Machine-learning estimates, not calculations

| compound | method | remark | result |
|---|---|---|---|
| Si(100)/Cu3NbSe4(100) | surrogate r²SCAN+rVV10 | - | work of separation per unit area 0.8 J m⁻² |
| IrO2(100)/BaBiO3(010) | surrogate r²SCAN+rVV10 | this method failed a lab check: work of separation | work of separation per unit area 2.18 J m⁻² |
| Ba2Nb5O9(001)/LaSe(100) | surrogate r²SCAN+rVV10 | - | work of separation per unit area 2.4 J m⁻² |
| CaP(10-10)/LaCrO3(100) | surrogate r²SCAN+rVV10 | - | work of separation per unit area 1.64 J m⁻² |
| RuGa2(001)/rhombohedral MoS2(0001) | surrogate r²SCAN+rVV10 | - | work of separation per unit area 0.74 J m⁻² |
| V6C5(0001)/Ca2AsI(0001) | surrogate r²SCAN+rVV10 | this method failed a lab check: work of separation | work of separation per unit area 0.69 J m⁻² |
| RuAl(110)/rock salt-structured HfC(110) | surrogate r²SCAN+rVV10 | this method has passed no lab check, and failed one on pairs that react | interface separation energy 4.37 J m⁻² |
| F-43m ScPdSb(110) on P212121 GeF2(011) | surrogate r²SCAN+rVV10 | - | work of separation per unit area 1.09 J m⁻² |
| rhombohedral GeTe(11-20)/Mg3Nb6O11(01-12) | surrogate r²SCAN+rVV10 | - | work of separation per unit area 1.41 J m⁻² |
| Ti2InN(0001)/rhombohedral MoS2(0001) | surrogate r²SCAN+rVV10 | this method failed a lab check: work of separation | work of separation per unit area 2.94 J m⁻² |
| Hf(0001)/BaBiO3(10-1) | surrogate r²SCAN+rVV10 | this method failed a lab check: work of separation | work of separation per unit area 5.06 J m⁻² |
| PdTe(10-10)/CaZrO3(100) | surrogate r²SCAN+rVV10 | this method failed a lab check: work of separation | work of separation per unit area 0.64 J m⁻² |